| Crystal | Space group | System | Theory | Result |
|---|---|---|---|---|
| NOF | Pna21, orthorhombic | - | ML-r2SCAN+rVV10 shifted to the HSE06 gap | refractive index for 589 nm light polarised parallel to the c-axis 1.62 |
| TiNiPt6 | P4/mmm, tetragonal | - | ML-r²SCAN | interband ε_2 at 0.5 eV 77 |
| K2RaSO4 | Fm-3m, cubic | - | ML-r²SCAN | sub-bandgap reflectance 0.0656 |
| Ca3Zn2Pd2 | Pbam, orthorhombic | - | ML-r²SCAN | C12 39 GPa |
| Ag2CdSiS4 | I-42m, tetragonal | - | ML-r2SCAN+rVV10 and r2SCAN | highest transverse thin-film piezoelectric coefficient e_31,f 0.40 C/m2 |
| RbAuH2 | I4/mcm, tetragonal | - | ML-r2SCAN shifted to the HSE06 gap | refractive index for 589 nm light polarised parallel to the c-axis 2.12 |
| Ba3Hf12Mg3Mn3Zn11 | P42/mcm, tetragonal | - | ML-r²SCAN | longitudinal wave velocity 3.66 km s⁻¹ |
| HfCuSiAs | P4/nmm, tetragonal | - | ML-r²SCAN | interband ε_2 at 1.5 eV 19.8 |
| LiCoS2 | P63/mmc, hexagonal | at 300 K | ML-r²SCAN | specific-heat-weighted anharmonic phonon linewidth in percent of frequency 1.88 |
| CaYNi2Cu | Imm2, orthorhombic | - | ML-r²SCAN | max. phononic bandgap width 1 1/cm |
| As2S6O21 | P-1, triclinic | - | ML-r2SCAN+rVV10 | bulk modulus −V(∂P/∂V) 19 GPa |
| ThOSe | P4/nmm, tetragonal | - | ML-r²SCAN | α_e 9.5 Å³ per formula unit |